Compound & Symmetry & Theory & σ_abs/V for a small spherical nanoparticle in water at λ = 700–1350 nm [μm²/μm³] \\
\hline
Hf5AgSn3 & P6_3/mcm & ML-r²SCAN & 5.91 \\
MoOs2Zr & I-4m2 & ML-r²SCAN & 3.94 \\
LaCu2AlIn & P4/nmm & ML-r²SCAN & 6.36 \\
Y2AuZr6 & Cmmm & ML-r²SCAN & 4.43 \\